Estimates from a network trained on simulations for materials that may not exist (not first-principles results):

ML-r2SCAN+rVV10 with HSE06 band edges gives a film of CaAg(001) on Gd2Ti2O7(100) (remark: this method failed a lab check; 4f levels left out) a Schottky barrier height for electrons of 0.5 eV.

ML-r2SCAN+rVV10 with HSE06 band edges predicts that a film of NbP(101) on CuBSe2(110) (remark: this method failed a lab check) has a Schottky barrier height for electrons of 1.5 eV.